Predictions of a model fitted to DFT for possibly hypothetical materials (not simulated directly).

[ML-DFT (r2SCAN)] CaSrNiN2 (Pnma): lowest energy among non-FM spin configurations, referenced to FM = -13 meV per magnetic atom
[ML-DFT (r2SCAN)] Zr2RhGeSi (C2/m): √⟨v_F²⟩ = 3.2 ×10⁵ m/s